Rough figures, taken from calculations and perturbed at random

Task: estimate the approximate HSE06 result for a N_O-Ti_Hf pair in polar orthorhombic hafnium oxide (Pca2_1, No. 29) (remark: some electrons of N_O–Ti_Hf(-6) may be the host's own; N_O–Ti_Hf(-6) may not be converged).
Answer: transition level below conduction band (-5/-6) 0.12 eV

Q: What does approximate HSE06 give for a Ca_Ga-Fe_Ga pair in hexagonal gallium nitride?
A: The binding energy (positive if they attract) (Ca_Ga(0) + Fe_Ga(0) → Ca_Ga–Fe_Ga(0)) is 0.01 eV.

Q: What does approximate HSE06 give for a N_O-N_O pair in theta-alumina?
A: The binding energy (positive if they attract) (N_O(+1) + N_O(+2) → N_O–N_O(+3)) is 2.95 eV.

Task: estimate the approximate HSE06 result for a B_C-B_C pair in 3C-silicon carbide.
Answer: binding energy (positive if they attract) (B_C(-1) + B_C(0) → B_C–B_C(-1)) 0.73 eV